Values estimated by a neural network for real and hypothetical materials

ML-r²SCAN run on AgCSeO3F3 in R-3 finished: B0 = 17.9 GPa
ML-r²SCAN run on Ca2AlIn4Si4 in C2/m, (100) surface finished: WF = 3.92 eV
ML-r2SCAN+rVV10 run on Os2SeS3 in R-3 finished: predicted band gap Eg = 0.03 eV
ML-r²SCAN run on PbVO3(OH) in Pc, at 300 K finished: monoisotopic lattice thermal conductivity = 1.18 W/m-K
ML-r2SCAN with HSE06 band edges run on CaMgGa2B2O8 in Pnma, interstitial B (remark: further charges may be stable) finished: (+/0) charge transition level above the VBM = 4.58 eV
ML-r2SCAN+rVV10 run on CsRbB2Br8 in P-3 finished: electron effective mass m* = 0.73 m_e
ML-r²SCAN run on amorphous Al42W34Si18Sr6 oxide (remark: a learned potential made the glass) finished: static dielectric constant = 7.13
ML-HSE06+D3 run on MnZn4Te5 in Cm finished: predicted band gap Eg = 2.51 eV
ML-DD-RSH-CAM run on germanium dioxide in P3_121, C_O (remark: further charges may be stable) finished: (+/0) charge transition level above the VBM = 4.78 eV
ML-r2SCAN+U run on Zr2K2O5 in Pnna (remark: without LO-TO splitting) finished: ω_max(Γ) = 786 cm⁻¹
ML-RPBE run on Ti7BaSe12 in R-3m, (01-15) surface finished: RPBE ΔE_ads(*H) = 0.13 eV
ML-r2SCAN+rVV10 run on AuSn3Tl4Ba2CsSe11 in I-42m finished: mean κ_lat at room temperature with no phonon–isotope scattering (r2SCAN phonon BTE) = 0.262 W/m-K